amorphous Co89B5Y6 by ML-DFT (r2SCAN) (remark: a learned potential made the glass) → formation energy 0.06 eV/atom
amorphous AlLaZrON (25.8 at.% Al, 15.3 at.% La, 2.6 at.% Zr, 34.9 at.% O and 21.4 at.% N) by ML-r2SCAN+rVV10 (remark: a learned potential made the glass) → formation energy -2.64 eV/atom
amorphous Si-Cu-Ti (26 at.% Cu and 13 at.% Ti, balance Si) by ML-DFT (r2SCAN) (remark: a learned potential made the glass) → formation energy 0.06 eV/atom
amorphous Si68Zr21Ca11 oxynitride with 22% N by ML-r2SCAN+rVV10 (remark: a learned potential made the glass) → formation energy -2.69 eV/atom
amorphous SiC0.305N0.39 (ρ = 2.701 g/cm³) by ML-r2SCAN+rVV10 (remark: a learned potential made the glass) → formation energy -0.22 eV/atom
amorphous W-B-Ta (31 at.% B and 23 at.% Ta, balance W) by ML-DFT (r2SCAN) (remark: a learned potential made the glass) → formation energy -0.02 eV/atom
amorphous SiCaON (21.2 at.% Si, 20.3 at.% Ca, 50.3 at.% O and 8.2 at.% N) by ML-r2SCAN+rVV10 (remark: a learned potential made the glass) → formation energy -2.94 eV/atom
amorphous Fe-Co-Cr-Ta (23 at.% Co, 18 at.% Cr and 7 at.% Ta, balance Fe) by ML-DFT (r2SCAN) (remark: a learned potential made the glass) → formation energy 0.19 eV/atom
amorphous Co-Zr-Si (10 at.% Zr and 7 at.% Si, balance Co) by ML-DFT (r2SCAN) (remark: a learned potential made the glass) → formation energy -0.04 eV/atom
amorphous SiAlZrON (17 at.% Si, 11.4 at.% Al, 8.5 at.% Zr, 53 at.% O and 10.1 at.% N) by ML-r2SCAN+rVV10 (remark: a learned potential made the glass) → formation energy -2.84 eV/atom
amorphous In29Ge19Te52 by ML-r2SCAN+rVV10 (remark: a learned potential made the glass) → formation energy -0.16 eV/atom
amorphous Se-Ge-Nb (37 at.% Ge and 19 at.% Nb, balance Se) by ML-r2SCAN+rVV10 (remark: a learned potential made the glass) → formation energy -0.31 eV/atom
amorphous Ge-Te-Si (36 at.% Te and 17 at.% Si, balance Ge) by ML-r2SCAN+rVV10 (remark: a learned potential made the glass) → formation energy 0.11 eV/atom
amorphous Ba70Ni30 oxide by ML-r2SCAN+rVV10 (remark: a learned potential made the glass) → formation energy -2.42 eV/atom
glassy Al$_{2}$O$_{3}$-P$_{2}$O$_{5}$-TiO$_{2}$ (molar ratio 74:18.3:7.7) by ML-r2SCAN+rVV10 (remark: a learned potential made the glass) → formation energy -3.05 eV/atom
amorphous Hf57Rh30Al13 oxynitride with 16% N by ML-r2SCAN+rVV10 (remark: a learned potential made the glass) → formation energy -2.82 eV/atom
amorphous Sc75B25 oxynitride with 26% N by ML-r2SCAN+rVV10 (remark: a learned potential made the glass) → formation energy -2.98 eV/atom
amorphous SiAlBON (30.9 at.% Si, 5 at.% Al, 2.7 at.% B, 37.4 at.% O and 23.9 at.% N) by ML-r2SCAN+rVV10 (remark: a learned potential made the glass) → formation energy -2.13 eV/atom
amorphous niobium tellurium oxide (Nb0.68Te0.32O2.34) by ML-r2SCAN+rVV10 (remark: a learned potential made the glass) → formation energy -2.34 eV/atom
amorphous hafnium aluminum barium oxide (Hf0.51Al0.28Ba0.21O1.65) by ML-r2SCAN+rVV10 (remark: a learned potential made the glass) → formation energy -3.52 eV/atom
amorphous Pb49Te26Ba25 oxide by ML-r2SCAN+rVV10 (remark: a learned potential made the glass) → formation energy -1.65 eV/atom
amorphous SiZrON (31.4 at.% Si, 4.7 at.% Zr, 47.3 at.% O and 16.6 at.% N) by ML-r2SCAN+rVV10 (remark: a learned potential made the glass) → formation energy -2.46 eV/atom
amorphous tellurium aluminum bismuth germanium oxide (Te0.45Al0.34Bi0.14Ge0.07O1.76) by ML-r2SCAN+rVV10 (remark: a learned potential made the glass) → formation energy -1.82 eV/atom
amorphous lanthanum hafnium yttrium silicon oxide (La0.36Hf0.32Y0.2Si0.12O1.72) by ML-r2SCAN+rVV10 (remark: a learned potential made the glass) → formation energy -3.70 eV/atom
amorphous lead hafnium silicon oxide (Pb0.6Hf0.31Si0.09O1.4) by ML-r2SCAN+rVV10 (remark: a learned potential made the glass) → formation energy -2.38 eV/atom
amorphous SiAlON (22 at.% Si, 18.7 at.% Al, 33.8 at.% O and 25.5 at.% N) by ML-r2SCAN+rVV10 (remark: a learned potential made the glass) → formation energy -2.19 eV/atom
amorphous Zn68Te32 oxide by ML-r2SCAN+rVV10 (remark: a learned potential made the glass) → formation energy -1.45 eV/atom
amorphous Sn-doped TeO2 (22 cation % Sn) by ML-r2SCAN+rVV10 (remark: a learned potential made the glass) → formation energy -1.25 eV/atom
amorphous InAlON (38.2 at.% In, 7.8 at.% Al, 23.7 at.% O and 30.2 at.% N) by ML-r2SCAN+rVV10 (remark: a learned potential made the glass) → formation energy -1.07 eV/atom
amorphous B-N (22 at.% N, balance B, ρ = 2.943 g/cm³) by ML-r2SCAN+rVV10 (remark: a learned potential made the glass) → formation energy -0.20 eV/atom
amorphous silicon aluminum titanium oxide (Si0.59Al0.33Ti0.08O1.835) by ML-r2SCAN+rVV10 (remark: a learned potential made the glass) → formation energy -3.03 eV/atom
amorphous P46Si28B16Hf10 oxide by ML-r2SCAN+rVV10 (remark: a learned potential made the glass) → formation energy -2.67 eV/atom